{"formula": "UO2(TeO4)", "sg": "P21/c", "case": "(101) surface", "xc": "ML-r2SCAN+rVV10", "ionization potential [eV]": 8.13}
{"formula": "indium molybdate(01-12) slab", "sg": "R-3c", "xc": "ML-DFT (r2SCAN)", "ionization potential [eV]": 8.47}
{"formula": "PdPo7O16(3-11) slab", "sg": "P1", "xc": "ML-r2SCAN+U", "ionization potential [eV]": 5.77}
{"formula": "C6H16Cl2P2Sn(011) slab", "sg": "P-1", "xc": "ML-DFT (r2SCAN)", "ionization potential [eV]": 5.52}
{"formula": "AuTlS(001) slab", "sg": "P42/nmc", "xc": "ML-r2SCAN+rVV10", "ionization potential [eV]": 4.49}
{"formula": "AlSiTe3(10-11) slab", "sg": "P-31m", "xc": "ML-DFT (r2SCAN)", "ionization potential [eV]": 5.54}
{"formula": "BeKP(101) slab", "sg": "Pnma", "xc": "ML-DFT (r2SCAN)", "ionization potential [eV]": 2.85}
{"formula": "FeO4N(010) slab", "sg": "Cc", "xc": "ML-r2SCAN+U", "ionization potential [eV]": 7.76}
{"formula": "ZrTb2S5(001) slab", "sg": "Pnma", "xc": "ML-r2SCAN+rVV10", "remark": "4f levels left out", "ionization potential [eV]": 6.54}
{"formula": "AcBiNa2F8(001) slab", "sg": "Pmmm", "xc": "ML-DFT (r2SCAN)", "ionization potential [eV]": 6.86}
{"formula": "GaZnBeLiBa2P4(-112) slab", "sg": "P-1", "xc": "ML-r2SCAN+rVV10", "ionization potential [eV]": 3.75}
{"formula": "AuLiO(001) slab", "sg": "P21/m", "xc": "ML-DFT (r2SCAN)", "ionization potential [eV]": 4.73}
{"formula": "CuVO3", "sg": "C2/m", "case": "(20-1) surface", "xc": "ML-DFT (r2SCAN)", "ionization potential [eV]": 5.80}
{"formula": "PtMoO5", "sg": "C2/c", "case": "(10-2) surface", "xc": "ML-r2SCAN+rVV10", "ionization potential [eV]": 7.15}
{"formula": "Pd2Y2S7(110) slab", "sg": "Fd-3m", "xc": "ML-DFT (r2SCAN)", "ionization potential [eV]": 5.28}
{"formula": "Mn2KO3(0001) slab", "sg": "R-3m", "xc": "ML-DFT (r2SCAN)", "ionization potential [eV]": 1.55}
{"formula": "Rb2Sn2O3", "sg": "I213", "case": "(211) surface", "xc": "ML-DFT (r2SCAN)", "ionization potential [eV]": 3.10}
{"formula": "DyGa2InO6(001) slab", "sg": "P-1", "xc": "ML-DFT (r2SCAN)", "remark": "4f levels left out", "ionization potential [eV]": 6.47}
{"formula": "CaPdBr6", "sg": "P-31c", "case": "(10-12) surface", "xc": "ML-DFT (r2SCAN)", "ionization potential [eV]": 7.13}
{"formula": "AuPS", "sg": "Pnma", "case": "(201) surface", "xc": "ML-DFT (r2SCAN)", "ionization potential [eV]": 5.31}
{"formula": "Sr3Sb4O12I2(0001) slab", "sg": "P-3", "xc": "ML-r2SCAN+rVV10", "ionization potential [eV]": 7.06}
{"formula": "FrUO3F", "sg": "Imma", "case": "(011) surface", "xc": "ML-DFT (r2SCAN)", "ionization potential [eV]": 5.56}
{"formula": "KLiO", "sg": "Cmce", "case": "(100) surface", "xc": "ML-DFT (r2SCAN)", "ionization potential [eV]": 1.93}